formula & functional & remark & result \\
\hline
Sc$_{0.7}$Hf$_{0.3}$S$_{1.65}$/gallium nitride stack & ML-r2SCAN with hybrid band edges & a learned potential made the glass; this method failed a lab check & conduction band discontinuity (Sc$_{0.7}$Hf$_{0.3}$S$_{1.65}$ relative to GaN) 1.0 eV \\
Zr$_{0.6}$Al$_{0.4}$O$_{1.54}$N$_{0.17}$/germanium stack & ML-r2SCAN with hybrid band edges & a learned potential made the glass; this method failed a lab check & conduction band discontinuity (Zr$_{0.6}$Al$_{0.4}$O$_{1.54}$N$_{0.17}$ relative to Ge) 2.1 eV \\
amorphous Nb0.6Si0.4O2.3 on InP & ML-r2SCAN with hybrid band edges & a learned potential made the glass; this method failed a lab check & conduction band discontinuity (Nb$_{0.6}$Si$_{0.4}$O$_{2.3}$ relative to InP) 1.6 eV \\
La$_{0.5}$Si$_{0.5}$O$_{1.5}$N$_{0.17}$/4H-SiC stack & ML-r2SCAN with hybrid band edges & a learned potential made the glass; this method failed a lab check & conduction band discontinuity (La$_{0.5}$Si$_{0.5}$O$_{1.5}$N$_{0.17}$ relative to 4H-SiC) 1.6 eV \\
Nd$_{0.6}$Ge$_{0.4}$O$_{1.24}$N$_{0.31}$/SiGe$_3$ stack & ML-r2SCAN with hybrid band edges & a learned potential made the glass; this method failed a lab check; 4f levels left out & conduction band discontinuity (Nd$_{0.6}$Ge$_{0.4}$O$_{1.24}$N$_{0.31}$ relative to SiGe$_3$) 1.8 eV \\
Ca$_2$Y$_2$O$_5$/single-layer molybdenum diselenide stack & ML-r2SCAN with hybrid band edges & a learned potential made the glass; this method failed a lab check & conduction band discontinuity (Ca$_2$Y$_2$O$_5$ relative to MoSe$_2$) 3.0 eV \\
B$_{0.7}$In$_{0.3}$O$_{1.5}$/4H-SiC stack & ML-r2SCAN with hybrid band edges & a learned potential made the glass; this method failed a lab check & conduction band discontinuity (B$_{0.7}$In$_{0.3}$O$_{1.5}$ relative to 4H-SiC) 0.0 eV \\
Y$_{0.6}$B$_{0.4}$O$_{1.5}$/gallium nitride stack & ML-r2SCAN with hybrid band edges & a learned potential made the glass; this method failed a lab check & conduction band discontinuity (Y$_{0.6}$B$_{0.4}$O$_{1.5}$ relative to GaN) 2.4 eV \\
Ta$_{0.7}$Ga$_{0.3}$O$_{2.2}$/germanium stack & ML-r2SCAN with hybrid band edges & a learned potential made the glass; this method failed a lab check & conduction band discontinuity (Ta$_{0.7}$Ga$_{0.3}$O$_{2.2}$ relative to Ge) 1.8 eV \\
dysprosium indate/germanium stack & ML-r2SCAN with hybrid band edges & a learned potential made the glass; this method failed a lab check; 4f levels left out & conduction band discontinuity (DyInO$_3$ relative to Ge) 0.7 eV \\
SiN$_{0.52}$O$_{1.22}$/4H-SiC stack & ML-r2SCAN with hybrid band edges & a learned potential made the glass; this method failed a lab check & conduction band discontinuity (Si$_1$O$_{1.22}$N$_{0.52}$ relative to 4H-SiC) 2.5 eV \\
MgN$_{0.18}$O$_{0.73}$/gallium nitride stack & ML-r2SCAN with hybrid band edges & a learned potential made the glass; this method failed a lab check & conduction band discontinuity (Mg$_1$O$_{0.73}$N$_{0.18}$ relative to GaN) 0.1 eV \\
Zn$_{0.6}$Y$_{0.4}$O$_{0.73}$N$_{0.31}$/single-layer molybdenum ditelluride stack & ML-r2SCAN with hybrid band edges & a learned potential made the glass; this method failed a lab check & conduction band discontinuity (Zn$_{0.6}$Y$_{0.4}$O$_{0.73}$N$_{0.31}$ relative to MoTe$_2$) 1.2 eV \\
indium nitride/gallium arsenide stack & ML-r2SCAN with hybrid band edges & a learned potential made the glass; this method failed a lab check & conduction band discontinuity (InN relative to GaAs) -0.9 eV \\
Ta$_{0.6}$Si$_{0.4}$S$_{2.3}$/gallium nitride stack & ML-r2SCAN with hybrid band edges & a learned potential made the glass; this method failed a lab check & conduction band discontinuity (Ta$_{0.6}$Si$_{0.4}$S$_{2.3}$ relative to GaN) 1.2 eV \\
yttrium oxide/indium arsenide stack & ML-r2SCAN with hybrid band edges & a learned potential made the glass; this method failed a lab check & conduction band discontinuity (Y$_2$O$_3$ relative to InAs) 3.1 eV \\
B$_{0.7}$Ga$_{0.3}$Se$_{1.29}$N$_{0.14}$/4H-SiC stack & ML-r2SCAN with hybrid band edges & a learned potential made the glass; this method failed a lab check & conduction band discontinuity (B$_{0.7}$Ga$_{0.3}$Se$_{1.29}$N$_{0.14}$ relative to 4H-SiC) 1.1 eV \\
amorphous Si0.7Hf0.3O1.22N0.52 on monolayer MoTe2 & ML-r2SCAN with hybrid band edges & a learned potential made the glass; this method failed a lab check & conduction band discontinuity (Si$_{0.7}$Hf$_{0.3}$O$_{1.22}$N$_{0.52}$ relative to MoTe$_2$) 1.7 eV \\
ZnN$_{0.18}$O$_{0.73}$/germanium stack & ML-r2SCAN with hybrid band edges & a learned potential made the glass; this method failed a lab check & conduction band discontinuity (Zn$_1$O$_{0.73}$N$_{0.18}$ relative to Ge) 0.0 eV \\
TbMg$_{0.19}$O$_{1.71}$/In$_2$AsP stack & ML-r2SCAN with hybrid band edges & a learned potential made the glass; this method failed a lab check; 4f levels left out & conduction band discontinuity (Tb$_1$O$_{1.71}$Mg$_{0.19}$ relative to In$_2$AsP) 2.7 eV \\
B$_{0.6}$Tb$_{0.4}$O$_{1.5}$/silicon stack & ML-r2SCAN with hybrid band edges & a learned potential made the glass; this method failed a lab check; 4f levels left out & conduction band discontinuity (B$_{0.6}$Tb$_{0.4}$O$_{1.5}$ relative to Si) 2.4 eV \\
Ta$_{0.9}$Be$_{0.1}$O$_{2.35}$/Ga$_2$AsP stack & ML-r2SCAN with hybrid band edges & a learned potential made the glass; this method failed a lab check & conduction band discontinuity (Ta$_{0.9}$Be$_{0.1}$O$_{2.35}$ relative to Ga$_2$AsP) 0.7 eV \\
Sc$_{0.8}$Y$_{0.2}$O$_{1.5}$/gallium nitride stack & ML-r2SCAN with hybrid band edges & a learned potential made the glass; this method failed a lab check & conduction band discontinuity (Sc$_{0.8}$Y$_{0.2}$O$_{1.5}$ relative to GaN) 1.6 eV \\
amorphous Ti0.8B0.2O1.9 on InGaP2 & ML-r2SCAN with hybrid band edges & a learned potential made the glass; this method failed a lab check & conduction band discontinuity (Ti$_{0.8}$B$_{0.2}$O$_{1.9}$ relative to InGaP$_2$) 0.8 eV \\
niobium pentoxide/gallium arsenide stack & ML-r2SCAN with hybrid band edges & a learned potential made the glass; this method failed a lab check & conduction band discontinuity (Nb$_2$O$_5$ relative to GaAs) 0.5 eV \\
Nb$_{0.6}$Ga$_{0.4}$O$_{2.1}$/gallium nitride stack & ML-r2SCAN with hybrid band edges & a learned potential made the glass; this method failed a lab check & conduction band discontinuity (Nb$_{0.6}$Ga$_{0.4}$O$_{2.1}$ relative to GaN) 1.1 eV \\
Al$_{0.6}$La$_{0.4}$O$_{1.5}$/single-layer molybdenum diselenide stack & ML-r2SCAN with hybrid band edges & a learned potential made the glass; this method failed a lab check & conduction band discontinuity (Al$_{0.6}$La$_{0.4}$O$_{1.5}$ relative to MoSe$_2$) 2.8 eV \\
AlGaO$_3$/single-layer molybdenum disulfide stack & ML-r2SCAN with hybrid band edges & a learned potential made the glass; this method failed a lab check & conduction band discontinuity (AlGaO$_3$ relative to MoS$_2$) 1.0 eV \\
Ta$_{0.9}$Er$_{0.1}$O$_{1.75}$N$_{0.44}$/silicon stack & ML-r2SCAN with hybrid band edges & a learned potential made the glass; this method failed a lab check; 4f levels left out & conduction band discontinuity (Ta$_{0.9}$Er$_{0.1}$O$_{1.75}$N$_{0.44}$ relative to Si) 0.4 eV \\
Al$_{0.6}$Ta$_{0.4}$O$_{1.9}$/single-layer molybdenum ditelluride stack & ML-r2SCAN with hybrid band edges & a learned potential made the glass; this method failed a lab check & conduction band discontinuity (Al$_{0.6}$Ta$_{0.4}$O$_{1.9}$ relative to MoTe$_2$) 1.1 eV \\
Pr$_{0.9}$Ge$_{0.1}$O$_{0.94}$N$_{0.4}$/4H-SiC stack & ML-r2SCAN with hybrid band edges & a learned potential made the glass; this method failed a lab check; 4f levels left out & conduction band discontinuity (Pr$_{0.9}$Ge$_{0.1}$O$_{0.94}$N$_{0.4}$ relative to 4H-SiC) -0.3 eV \\
amorphous Si0.5Sr0.5O1.09N0.27 on SiGe & ML-r2SCAN with hybrid band edges & a learned potential made the glass; this method failed a lab check & conduction band discontinuity (Si$_{0.5}$Sr$_{0.5}$O$_{1.09}$N$_{0.27}$ relative to SiGe) 2.2 eV \\